Estimates, from a fitted model

Each compound, then its ML-estimated c-axis lattice constant [Å]
I4/mcm NaGaS2 8.09
I4/mmm CeSc₀.₈₈Sb₀.₉₈As₀.₀₂ 12.69
R3̄ CdTi₂MgO₆ 14.50
R3̄ InAsBr₆ 18.18
P63cm Ba3ErB3O9 11.71
P4/mnc CdTl₄Br₆ 10.10
I4/mcm Fe₁.₆Co₀.₄B 6.42
I4/mmm Mn₂ZnO₂Cu₂Te₂ 14.65
P6₃/mmc Ti₀.₉₄₂Fe₁.₈₀₂Ge₀.₁Mo₀.₁₅₆ 9.19
P3₁21 ErNaH₂S₂O₉ 10.32
I4/m Li4Si4Zn4C4ClO28 9.18
P6₃/mmc Mn₃GaIr₂ 5.05